A fitted model's guesses for possibly hypothetical materials (not calculations):

Task: estimate the ML-r2SCAN+rVV10 result for a cubic GeTc2Ti(100) slab (Fm-3m).
Answer: E_surf 2.66 J/m2